Q: What does ML-r2SCAN+U give for the (0001) Pr14O20Se surface (space group P-3) (remark: 4f levels left out)?
A: The ionization energy is 5.24 eV.

Q: What does ML-r²SCAN give for the (112) surface of Ga2SiS (space group P-4m2)?
A: The ionization energy is 5.24 eV.